Values estimated by a neural network

Crystal & Functional & Remark & Electron barrier [eV] \\
\hline
LaRu2 in contact with InAlAs2(110) & ML-r2SCAN with HSE06 band edges & this method failed a lab check & 0.34 \\
MoN in contact with diamond(110) & ML-r2SCAN with HSE06 band edges & this method failed a lab check & 4.14 \\
TaSn2 in contact with α-Ga2O3(0001) & ML-r2SCAN with HSE06 band edges & this method failed a lab check & 1.13 \\
Y5Ge3 in contact with Si(110) & ML-r2SCAN with HSE06 band edges & this method failed a lab check & 0.32 \\
TaAl3 on AlN(000-1) & ML-r2SCAN with HSE06 band edges & this method failed a lab check & 1.66 \\
Mo3Si in contact with c-BN(001) & ML-r2SCAN with HSE06 band edges & this method failed a lab check & 3.33 \\
Fe5Si3 in contact with Si(001), with C segregated at the interface & ML-r2SCAN with HSE06 band edges & this method failed a lab check & 0.62 \\
Zn in contact with diamond(001) & ML-r2SCAN with HSE06 band edges & this method failed a lab check & 4.66 \\
PdCu3 in contact with Ge(001) & ML-r2SCAN with HSE06 band edges & this method failed a lab check & 0.58 \\
MnSi in contact with InAlAs2(001) & ML-r2SCAN with HSE06 band edges & this method failed a lab check & 0.55 \\
NbPt2 in contact with In2AsP(001) & ML-r2SCAN with HSE06 band edges & this method failed a lab check & 0.03 \\
Nb5Te4 in contact with Si(111) & ML-r2SCAN with HSE06 band edges & this method failed a lab check & 0.43 \\
Ni3Sn4 in contact with O-terminated diamond(110) & ML-r2SCAN with HSE06 band edges & this method failed a lab check & 3.92 \\
BaSi6 in contact with InAlP2(001) & ML-r2SCAN with HSE06 band edges & this method failed a lab check & 1.04 \\
Er3Si5 in contact with 3C-SiC(110) & ML-r2SCAN with HSE06 band edges & this method failed a lab check; 4f levels left out & 0.54 \\
Mo2B in contact with O-terminated diamond(110) & ML-r2SCAN with HSE06 band edges & this method failed a lab check & 2.93 \\
ZrCu5 in contact with InP(001) & ML-r2SCAN with HSE06 band edges & this method failed a lab check & 0.23 \\
LaPt2 on AlGaSb2(110) & ML-r2SCAN with HSE06 band edges & this method failed a lab check & 0.41 \\
HfNi2Si2 in contact with GaAs(001) & ML-r2SCAN with HSE06 band edges & this method failed a lab check & 0.71 \\
AuCu3 in contact with AlGaN2(0001) & ML-r2SCAN with HSE06 band edges & this method failed a lab check & 1.76 \\
Co2P in contact with c-BN(001) & ML-r2SCAN with HSE06 band edges & this method failed a lab check & 3.46 \\
Sc3Si5 on 3C-SiC(110) & ML-r2SCAN with HSE06 band edges & this method failed a lab check & 0.46 \\
Y3Au2 in contact with Ge(110) & ML-r2SCAN with HSE06 band edges & this method failed a lab check & 0.54 \\
Ti2Cu3 on β-Ga2O3(100) & ML-r2SCAN with HSE06 band edges & this method failed a lab check & 0.13 \\